* HgMg2Te3 (Cmc21, orthorhombic), Li-on-Hg substitution (Li_Hg): ML-r2SCAN+rVV10 with HSE06 band edges (remark: further charges may be stable) transition level above valence band (0/-1) 0.24 eV
* In3IrPt7Zr21 (P2/m, monoclinic): ML-r2SCAN shear modulus 51 GPa
* β-Al0.75In0.25GaO3/β-Al0.5In0.25Ga1.25O3 interface, pseudomorphic on β-Al0.25Ga1.75O3(001): an ML model of a dielectric-dependent hybrid + spin-orbit coupling (remark: this method failed a lab check) hole barrier from the first layer into the second -0.09 eV
* amorphous Zn70Zr23Ca7 oxynitride with 20% N: ML-r2SCAN+rVV10 (remark: a learned potential made the glass) formation energy -1.97 eV/atom
* amorphous W0.4Ti0.07P0.53: ML-r2SCAN (remark: a learned potential made the glass; the modulus is about 15% above a fully relaxed glass's) Young's modulus 174 GPa
* SnYb (Pm-3m, cubic): ML-r2SCAN plasma frequency 4.89 eV
* amorphous Ca0.43Ta0.41Hf0.14Ti0.02O1.775: ML-r2SCAN+rVV10 (remark: a learned potential made the glass) density 6.34 g/cm³
* amorphous HfAlOxNy (Hf:Al = 62:38, O:N = 74:26): ML-r2SCAN+rVV10 (remark: a learned potential made the glass) formation energy -2.99 eV/atom
* Ti5Ge3 on 3C-SiC(001): ML-r2SCAN with HSE06 band edges (remark: this method failed a lab check) electron barrier 0.37 eV
* Zn2IrSi (P-3m1): ML-LDA shear modulus 54 GPa
* rhombohedral Sb2Te2Se (0001)/monoclinic arsenic telluride (001) heterojunction: ML-r2SCAN+rVV10 with HSE06 band edges valence offset (film less substrate) 0.05 eV
* Ce3GaN (211) (Pm-3m, cubic): ML-r2SCAN work function 2.60 eV
* film of cubic TiRu (100) on tetragonal InGaSb2 (001) [zincblende (100)]: ML-r2SCAN+rVV10 with HSE06 band edges (remark: this method failed a lab check) electron barrier 0.08 eV
* Cl4Li2Sr (Imma, orthorhombic): ML-HSE06 predicted band gap 6.69 eV
* GeHgMn2SeTe3 (P1, triclinic), Te vacancy (V_Te), growth conditions giving the lowest defect formation energy: ML-r2SCAN+rVV10 with HSE06 band edges (remark: further charges may be stable) formation energy with Fermi level in mid gap 1.54 eV
* stack with a mixed oxide of samarium (50%) and tantalum (50%) between amorphous SiO2 and amorphous HfO2: ML-r2SCAN (remark: a learned potential made the glass; this method failed a lab check; the HfO2 is largely crystalline) threshold shift -0.246 V